Learned estimates of DFT results for possibly hypothetical materials (not first-principles results).

Li3GaP2 in Ibam, P self-interstitial by ML-HSE06 (remark: further charges may be stable) → transition level above valence band (+1/0) 0.75 eV
Li3TmO3 in P2_1/c, Fe substitutional on Li by ML-HSE06 (remark: further charges may be stable; 4f levels left out) → transition level above valence band (+1/0) 4.37 eV
SrS in Fm-3m, N substitutional on S by ML-HSE06 (remark: further charges may be stable) → transition level above valence band (+1/0) 0.81 eV
Ba3Cr2S6 in R-3c, Cr on S's site by ML-DD-RSH-CAM (remark: further charges may be stable) → transition level above valence band (+1/0) 1.44 eV
ZrS3 in P21/m, Cl on S's site by ML-r²SCAN+rVV10 with HSE06 band edges (remark: further charges may be stable) → transition level above valence band (+1/0) 1.89 eV
Hg4ZnSe5 in I-42m, Hg on Se's site by ML-r²SCAN+rVV10 with HSE06 band edges (remark: further charges may be stable) → transition level above valence band (+1/0) 0.29 eV
MgHg3Te4 in P-43m, Au on Mg's site by ML-HSE06 (remark: further charges may be stable) → transition level above valence band (+1/0) 0.20 eV
BiB3O6 in P2_1/c, I substitutional on O by ML-r²SCAN with HSE06 band edges (remark: further charges may be stable) → transition level above valence band (+1/0) 4.02 eV
Sr2TiO4 in I4/mmm, Y substitutional on Sr by ML-HSE06 (remark: further charges may be stable) → transition level above valence band (+1/0) 3.54 eV
BiAlIr2S6 in P21/m, Bi on Ir's site by ML-HSE06 (remark: further charges may be stable) → transition level above valence band (+1/0) 0.56 eV
Bi14O16(SeO4)5 in C2, O self-interstitial by ML-r²SCAN with HSE06 band edges (remark: further charges may be stable) → transition level above valence band (+1/0) 0.97 eV
CdZn7S8 in F-43m, interstitial Zn by ML-HSE06 (remark: further charges may be stable) → transition level above valence band (+1/0) 2.54 eV
BaSnO3 in P3_121, Ba on the Sn site by ML-r²SCAN with HSE06 band edges (remark: further charges may be stable) → transition level above valence band (+1/0) 0.88 eV
AuGeAs in C2, H interstitial by ML-r²SCAN with HSE06 band edges (remark: further charges may be stable) → transition level above valence band (+1/0) 0.41 eV
TbBi2O4Br in P4/mmm, Nd substitutional on Tb by ML-r²SCAN with HSE06 band edges (remark: further charges may be stable; 4f levels left out) → transition level above valence band (+1/0) 0.09 eV
BaLaSbO5 in P21, interstitial O by ML-r²SCAN with HSE06 band edges (remark: further charges may be stable) → transition level above valence band (+1/0) 1.04 eV
ScGaHfO5 in C2/c, Mg substitutional on Hf by ML-r²SCAN with HSE06 band edges (remark: further charges may be stable) → transition level above valence band (+1/0) 1.01 eV
CaZn3TeS3 in P-1, interstitial Li by ML-HSE06 (remark: further charges may be stable) → transition level above valence band (+1/0) 2.76 eV
SrAlSbO5 in C2/c, Te substitutional on Sb by ML-r²SCAN with HSE06 band edges (remark: further charges may be stable) → transition level above valence band (+1/0) 3.72 eV
ZnS in P6_3mc, Zn self-interstitial by ML-HSE06 (remark: further charges may be stable) → transition level above valence band (+1/0) 2.39 eV
In2Ge2O7 in Fd-3m, H interstitial by ML-HSE06 (remark: further charges may be stable) → transition level above valence band (+1/0) 3.13 eV
LiSrGaF6 in P2_1/c, F-site vacancy by ML-DD-RSH-CAM (remark: further charges may be stable) → transition level above valence band (+1/0) 8.97 eV
TlIn5S8 in Cm, Sn substitutional on In by ML-DD-RSH-CAM (remark: further charges may be stable) → transition level above valence band (+1/0) 2.27 eV
Mg2P2Se6 in R-3, Cl on Se's site by ML-DD-RSH-CAM (remark: further charges may be stable) → transition level above valence band (+1/0) 1.36 eV